Calculated results with some random noise added

According to approximate HSE06, a vacancy on the As site beside a Zn atom occupying a Ga site in zinc-blende GaAs [F-43m] (remark: the host may rearrange around Zn_Ga–v_As(-2); v_As can rearrange into a lower defect) has a defect-pair binding energy for Zn_Ga(-1) + v_As(-1) → Zn_Ga–v_As(-2) of 0.2 eV. According to approximate HSE06, the Ga_Si-Ge_Si complex in α-quartz SiO2 has a binding energy (positive if they attract) (Fermi level at the valence band's top) of 0.07 eV. At the approximate HSE06 level, F at a site normally held by N immediately neighbouring one F atom in place of a host N atom in wurtzite GaN shows a neutral complex dissociation energy of 1.19 eV. According to approximate HSE06, barium at a hafnium site paired with fluorine substituting for oxygen in monoclinic HfO2 has a transition level above valence band (-1/-3) of 5.41 eV. At the approximate HSE06 level, substitutional N on the O sublattice next to a vacancy on the O site in bixbyite Sc2O3 shows a transition level above valence band (0/-1) of 4.68 eV. At the approximate HSE06 level, Ti on the In sublattice immediately neighbouring a single C atom replacing O in bixbyite In2O3 shows a Fermi-level-dependent binding energy at the conduction band's bottom of 0.74 eV. According to approximate r2SCAN, interstitial Si atoms [+2] in GaP (zinc-blende) has a migration barrier (in all three dimensions) of 1.24 eV. At the approximate HSE06 level, diffusing C interstitials carrying total charge +4 in rutile TiO2 shows a migration energy (along [0 0 1]) of 0.91 eV. According to approximate HSE06, an Al_Si substitution next to a boron atom occupying a silicon site in silicon (remark: Al_Si–B_Si(0) may not be converged) has a transition level below conduction band (0/-1) of 0.85 eV. At the approximate HSE06 level, a complex of the Cl-on-O substitution and an interstitial H atom at nearest-neighbour separation in β-Ga2O3 [C2/m] shows a Fermi-level-dependent binding energy at mid-gap of -0.42 eV. At the approximate HSE06 level, interstitial gold diffusion in HfSiO4 [I41/amd] (zircon-type, charge -1) shows a migration enthalpy (along [0 0 1]) of 0.39 eV. According to approximate HSE06, Al on Hf's site next to Mg on Hf's site in Hf0.5Zr0.5O2 in hafnia's polar orthorhombic form, with Hf and Zr in alternate (001) planes (remark: the host may rearrange around Al_Hf–Mg_Hf(+1); a lower state of Al_Hf–Mg_Hf(+1) may be missing; the host may rearrange around Al_Hf–Mg_Hf(0)) has a transition level above valence band (+1/0) of 1.01 eV. According to approximate HSE06, a nearest-neighbor pair of Cl at a C site and As at a Si site in 4H-SiC has a transition level above valence band (+2/+1) of 2.19 eV. According to approximate HSE06, the first-neighbour pair formed by Sb on the Ge sublattice and the Ge vacancy in argutite (GeO2) (remark: the host may rearrange around Sb_Ge–v_Ge(0); v_Ge(0) can rearrange into a lower defect; the host may rearrange around v_Ge(0); v_Ge can rearrange into a lower defect) has a binding energy for all-neutral constituents of 2.73 eV. At the approximate HSE06 level, a nearest-neighbor pair of an extra, interstitial H atom and a F_i interstitial in InGaZnO4 [P2/m] (an ordered alloy) shows a +1/0 level, VBM-referenced of 0.61 eV. At the approximate HSE06 level, beryllium at a carbon site next to germanium substituting for carbon in cubic diamond (C) shows a ε(0/-1) above the valence band maximum of 4.07 eV. At the approximate HSE06 level, a Hf_Al substitution beside substitutional C on the Al sublattice in alpha-Al2O3 [R-3c] (remark: C_Al–Hf_Al(-4) can rearrange into a lower defect; C_Al–Hf_Al(-4) has rearranged away from the named sites; the host may rearrange around C_Al–Hf_Al(-4); C_Al–Hf_Al(-4) may not be converged; the host may rearrange around C_Al(-3); some electrons of Hf_Al(-2) may be the host's own) shows a Fermi-level-dependent binding energy at the conduction band's bottom of 3.89 eV. According to approximate HSE06, the S_N-S_N pair in wurtzite AlN has a binding energy when E_F lies at the valence band's top of -0.7 eV. At the approximate HSE06 level, B substituting for Si directly beside a single Ge vacancy in SiGe, ordered as zinc blende (the real alloy is random) (remark: B_Si–v_Ge(0) can rearrange into a lower defect; B_Si(-1) can rearrange into a lower defect; v_Ge(0) can rearrange into a lower defect) shows a binding energy for all-neutral constituents of 0.5 eV. At the approximate HSE06 level, the F_S-W_Mo pair in 2H-MoS2 shows a binding energy at E_F = mid-gap of -0.18 eV. According to approximate HSE06, Cu at a Zn site next to Na at a Zn site in wurtzite ZnO (remark: a level of Na_Zn may be missing) has a binding energy of the complex formed via Cu_Zn(+1) + Na_Zn(-1) → Cu_Zn–Na_Zn(0) of 0.67 eV. According to approximate r2SCAN, In migration by the vacancy mechanism in ZnS [F-43m] (zinc-blende, on Zn's site, paired with a vacancy of Zn, charge -1) has a migration barrier (in all three dimensions) of 1.26 eV. At the approximate HSE06 level, the nearest-neighbour pair of Ta substituting for W and a single N atom replacing Se in 2H-WSe2 [P63/mmc] shows a transition level above valence band (0/-1) of -0.12 eV. According to approximate r2SCAN, migration of interstitial B in LaAlO3 [R-3c] (rhombohedral, charge +3) has a kinetic barrier to long-range diffusion (within the (0 0 1) plane) of 1.56 eV.